Values estimated by a neural network (not first-principles results).

## tetragonal AlAg₉Si₂ (space group No. 123)
ML-r²SCAN results
cohesive energy: 3.1 eV per atom